# Machine-learning estimates for known or invented materials (not calculations)

We ran ML-HSE on GeTi4C5 (I-4m2) and found that its predicted bandgap energy is 0.0 eV.
We ran ML-r²SCAN+rVV10 on Rh (111) on a B-terminated MoB2 (0001) substrate (remark: this method failed a lab check) and found that its ideal work of separation (W_sep) is 4.5 J m-2.
When BaMg6Sn2 intermetallic (P4/mmm) is calculated with ML-r²SCAN, the free-carrier plasma frequency is 4.4 eV.
We ran ML-r²SCAN on Cu4RhPt3 intermetallic (Pmmm) and found that its enthalpy of formation is -0.1 eV atom⁻¹.
When V4SnC2Sb (P-6m2) is calculated with ML-r²SCAN, the incompressibility is 148 GPa.
We ran ML-r²SCAN on KGeIO6 (P312) and found that its static ε_r is 7.
When Fe2SiB2 (Pbam) is calculated with ML-r²SCAN, the incompressibility is 235 GPa.
We ran ML-r²SCAN on amorphous SiO2/HfO2 with an oxide layer of 50% Ba and 50% Eu (remark: a learned potential made the glass; this method failed a lab check; the HfO2 is largely crystalline) and found that its threshold voltage shift ΔV_th is -0.97 V.
When K2ThSeS2 (C2/m) (at 300 K) is calculated with ML-r²SCAN+rVV10, the lattice contribution to thermal conductivity in the isotopically pure limit is 2.1 W m⁻¹ K⁻¹.
When monolayer Bi2Se3 on IrTe2 is calculated with ML-r²SCAN+rVV10 with HSE06 band edges (remark: this method failed a lab check), the Φ_Bn is -0.4 eV.
We ran an ML model of a dielectric-dependent hybrid + spin-orbit coupling on the junction between β-In0.5Ga1.5O3 and β-Al0.25In0.5Ga1.25O3 on β-InGaO3(010) (remark: this method failed a lab check) and found that its conduction band offset (β-Al0.25In0.5Ga1.25O3 relative to β-In0.5Ga1.5O3) is 0.2 eV.
We ran ML-HSE on La2V2P3 (lanthanum vanadium phosphide) (C2/m) and found that its predicted bandgap energy is 0.0 eV.